# Approximate values from a learned model for materials that may not exist (not first-principles results)

YCo2Ge (P21212, orthorhombic), (010) surface / ML-DFT (r2SCAN) / vacuum work function 3.62 eV
As33Ga37Pb30 metallic glass / ML-r2SCAN+rVV10 (remark: a learned potential made the glass) / mass density ρm 6.85 g/cm³
Li5Hf2Sc2H2N7 (C2) / ML-DFT (r2SCAN) / modulus of rigidity (G) 86 GPa
amorphous B93H7 at 2.134 g/cm³ / ML-r2SCAN+rVV10 (remark: a learned potential made the glass) / elastic modulus (E) 284 GPa